{"formula": "tetragonal Ge2La2Mo3TaZn", "sg": "P4/mmm", "xc": "ML-r2SCAN meta-GGA", "transverse contraction ratio": 0.298}
{"formula": "monoclinic C14H13AgBrN5O4", "sg": "P21/m", "xc": "ML-r2SCAN+rVV10 shifted to the HSE06 gap", "direct-transition absorption onset at α = 1 × 10⁴ cm⁻¹ [eV]": 3.06}
{"formula": "Nb3W2B6", "sg": "Cmmm", "xc": "ML-r2SCAN meta-GGA", "Im ε_inter at ħω = 3 eV": 14.3}
{"formula": "tetragonal AlAu2GeSe4", "sg": "I-4", "xc": "ML-r2SCAN+rVV10", "volume [Å^3/atom]": 24.8}
{"formula": "orthorhombic Fe2S5Y2", "sg": "Cmc21", "xc": "ML-r2SCAN meta-GGA", "ΘCW [K]": -342}
{"formula": "orthorhombic Au3Ca2P2Zn4", "sg": "Cmmm", "xc": "ML-r2SCAN meta-GGA", "Im ε_inter at ħω = 1.5 eV": 13.6}
{"formula": "triclinic Co2Mg2O12SnZr3", "sg": "P-1", "xc": "ML-r2SCAN+U", "maximum on-site magnetic moment [μ_B]": 2.58}
{"formula": "cubic Ca6GePtSr2", "sg": "Fm-3m", "xc": "ML-r2SCAN meta-GGA", "plasmonic figure of merit −ε′/ε″ at 633 nm": 0.35}